| Compound | Symmetry | Case | Method | Remark | Result |
|---|---|---|---|---|---|
| Si0.67Ti0.21Ta0.12O2.06 glass | - | - | ML-r²SCAN | a learned potential made the glass | formation energy per atom -2.9 eV atom⁻¹ |
| trigonal cesium indium copper telluride Cs5In7Cu5Te19 | P3m1 | - | ML-r2SCAN+rVV10 | - | estimated band-gap energy 0.0 eV |
| SrTiO3/Sr0.5Pb0.5Sn0.75Ge0.25O3 heterojunction on a (001) LaScO3 substrate | - | - | an ML model of a dielectric-dependent hybrid with spin–orbit coupling | this method failed a lab check | conduction band discontinuity ΔEc (positive if higher in Sr0.5Pb0.5Sn0.75Ge0.25O3) -0.3 eV |
| Cs2VTeSe2 | C2/m | - | ML-r2SCAN+rVV10 | - | direction-averaged phonon thermal conductivity of the isotopically pure crystal at room temperature from the Boltzmann transport equation with r2SCAN 0.5 W/(m K) |
| LaPb3(100) [Pm-3m]/Si3Ge(112) [P-4m2] [diamond structure (110)] contact | - | - | ML-r2SCAN+rVV10 with HSE06 band edges | this method failed a lab check | n-type Schottky barrier 0.5 eV |
| Zr0.74Fe0.16W0.06Ti0.04 glass | - | - | ML-r²SCAN | a learned potential made the glass | mass density (ρ) 7.2 g/cm^3 |
| cubic W | Pm-3n | dilute-limit Ge incorporation | ML-r²SCAN | - | heat of solution ΔH_sol from the pure element 0.8 eV |
| monoclinic manganese niobium selenide MnNb2Se6 | C2/m | - | ML-HSE06 | - | estimated band-gap energy 0.0 eV |